# Surrogate-model predictions for materials that may not exist

When Ir(111) on Ti2N(110) (anti-rutile structure) is calculated with ML-r2SCAN+rVV10 (remark: this method failed a lab check), the separation work is 4.62 J/m².
When Sr4Sn4O11 (P1) is calculated with ML-r2SCAN meta-GGA, the enthalpy of formation is -2.36 eV atom⁻¹.
We ran ML-r2SCAN meta-GGA on Zr3Au2Pd (Cmmm) and found that its enthalpy of formation is -0.55 eV atom⁻¹.
When NiSc2HfO6 (R3) is calculated with ML-r2SCAN meta-GGA (remark: without LO-TO splitting), the highest optical phonon frequency at Γ is 680 cm^-1.
When a neutral Tb vacancy defect (VTb) in Tb2KO2 (I4/mmm) (Tb-rich) is calculated with ML-r2SCAN meta-GGA, the defect formation enthalpy ΔHf is 2.95 eV.
When PdAu2 (I4/mmm) is calculated with ML-r2SCAN meta-GGA, the ħω_p is 6.94 eV.
When the In0.5Ga0.5As0.25P0.75/AlAs0.3125P0.4375Sb0.25 heterojunction, (001) orientation, at the in-plane lattice constant of GaAs is calculated with ML-HSE06 with spin–orbit coupling (remark: this method failed a lab check), the conduction band offset of AlAs0.3125P0.4375Sb0.25 with respect to In0.5Ga0.5As0.25P0.75 is -0.04 eV.
When ScAu2B28 (P1) is calculated with ML-HSE06 hybrid DFT, the predicted E_gap is 0.13 eV.
We ran an ML model of the study of adsorption in HSE06+D4 (starting from r2SCAN's structures) on the (310) surface of Co3Ni24Ge5 (Pm-3m) and found that its ΔE_ads(CO) at the HSE06-D4 level is -2.26 eV.
We ran ML-r2SCAN+rVV10 on Hg7Ni24AuTe32 (P-43m) and found that its bulk modulus K is 67 GPa.
We ran ML-r2SCAN meta-GGA on amorphous silicon sodium oxide (Na/(Si+Na) = 0.13) (remark: a learned potential made the glass) and found that its εs is 4.52.
When amorphous Ge51Si7Se42 is calculated with ML-r2SCAN+D3 (remark: a learned potential made the glass), the energy of formation is -0.09 eV atom⁻¹.
When cubic Ni3Si(100) on a monoclinic MgV2O6(001) substrate is calculated with ML-r2SCAN+rVV10 with HSE06 band edges (remark: this method failed a lab check), the Ec − EF at the interface is 0.65 eV.
When Ni6FeO7 (P6_3/mmc) is calculated with ML-r2SCAN meta-GGA, the bulk modulus K is 210 GPa.
We ran ML-r2SCAN+rVV10 with HSE06 band edges on monoclinic ZnWO4(010) on a trigonal SrMg2N2(0001) substrate and found that its valence band offset of ZnWO4 with respect to SrMg2N2 is -3.29 eV.
When CrAg5 (C2/m) is calculated with ML-r2SCAN meta-GGA, the ħω_p is 5.42 eV.
We ran ML-r2SCAN+rVV10 with HSE06 band edges on SiO2(110) [I-42d] on a rhombohedral CrCl3(0001) substrate and found that its valence band offset of SiO2 with respect to CrCl3 is -1.40 eV.
We ran ML-r2SCAN+D3 on a-Al–Ge–Te (18 at.% Al, 19 at.% Ge and 63 at.% Te) (remark: a learned potential made the glass) and found that its energy of formation is -0.13 eV atom⁻¹.
When HgCd2Se3 (Cc) (at 300 K) is calculated with ML-r2SCAN+rVV10, the lattice thermal conductivity without isotope scattering is 0.71 W/m-K.
When a film of Ti0.6Zr0.4O2 on single-layer MoSe2 is calculated with ML-r2SCAN with hybrid band edges (remark: a learned potential made the glass; this method failed a lab check), the conduction band offset (Ti0.6Zr0.4O2 relative to MoSe2) is 0.43 eV.
When B22P3SeS3 (P-3m1) is calculated with ML-HSE06+D3, the predicted E_gap is 3.23 eV.
We ran ML-r2SCAN meta-GGA on Al12Zn9Ni14Sn3 (C2/m) and found that its predicted E_gap is 0.00 eV.
We ran ML-r2SCAN meta-GGA on paired O-on-C and C-on-O antisites in C6H8O5 (P2/c) (charge: 0) and found that its total energy change on exchanging the positions of two nearby atoms is 0.88 eV.
We ran ML-r2SCAN with HSE06 band edges on a LaH2/ZnO(000-1) Schottky junction (remark: this method failed a lab check) and found that its Ec − EF at the interface is 0.03 eV.
We ran ML-r2SCAN meta-GGA on a (0001)-oriented surface of Y2GeF2 (R-3m) and found that its E_vac − EF is 2.81 eV.
When the single-layer GeS/PtTe2 interface is calculated with ML-r2SCAN+rVV10 with HSE06 band edges (remark: this method failed a lab check), the Ec − EF at the interface is 1.18 eV.
When the In0.625Al0.125Ga0.25As0.125P0.875/ZnSe0.375Te0.625 heterojunction, (001) orientation, at the in-plane lattice constant of InP is calculated with ML-HSE06 with spin–orbit coupling (remark: this method failed a lab check), the conduction band offset of ZnSe0.375Te0.625 with respect to In0.625Al0.125Ga0.25As0.125P0.875 is 0.51 eV.
When Zn migration by the vacancy mechanism in ZnSe (F-43m) (charge: 2, path: the easiest) is calculated with ML-r2SCAN+rVV10 on a learned potential's paths, the diffusion barrier is 1.21 eV.
We ran ML-r2SCAN+rVV10 with HSE06 band edges on Mo(110) on B2O3(01−11) (trigonal boria structure) and found that its Ec − EF at the interface is 3.25 eV.
We ran ML-r2SCAN meta-GGA on amorphous Fe57B28Ta5W10 (remark: a learned potential made the glass; the modulus is about 15% above a fully relaxed glass's) and found that its E is 203 GPa.
When the (110) surface of Ti7SiNb8Sb8O48 (P1) is calculated with ML-r2SCAN meta-GGA, the γ_surf is 0.86 J/m².
We ran an ML model of a calculation of effective masses (r2SCAN on HSE06's structure, without spin-orbit coupling) on SrGa2O4 (P-3m1) and found that its average hole effective mass is 3.6 m_0.